# Approximate values from a learned model for possibly hypothetical materials (not simulated directly)

Formula  Symmetry  System  Functional  Remark  Result
Ba2HfF8  Cm, #8  -  ML-r²SCAN  -  predicted band gap 7.41 eV
LuVO4 (lutetium vanadate)  Cmcm, #63  H interstitial (H_i)  an ML model of the study of a defect (r2SCAN, against HSE06's band edges)  further charges may be stable  defect's formation energy in mid-gap, under the growth that favours it 0.01 eV
Y4FeGe4Pt4  Amm2, #38  -  ML-HSE06  -  predicted band gap 0.00 eV
a-TeTiOxNy (Te:Ti = 58:42, O:N = 93:7)  -  -  an ML model of a learned potential  -  density 4.51 g/cm³
a-SiLaOxNy (Si:La = 76:24, O:N = 79:21)  -  -  an ML model of a learned potential  -  density 3.56 g/cm³
Y2CH2  P-3m1, #164  one hydrogen and one carbon atom with their lattice sites swapped, charge: 0  ML-r²SCAN  -  energy to exchange two nearby atoms 0.67 eV
Ca0.5Pb0.5SnO3/Sr0.5Pb0.5Sn0.25Ti0.75O3 on Ca0.5Pb0.5HfO3(001)  -  -  an ML model of a dielectric-dependent hybrid+SOC  this method failed a lab check  electron barrier from the first layer into the second -0.42 eV
KNbxSb1−xO3 (x = 0.5)/LaScO3 heterojunction grown on SrTiO3(001)  -  -  an ML model of a dielectric-dependent hybrid+SOC  this method failed a lab check  hole barrier from the first layer into the second -0.59 eV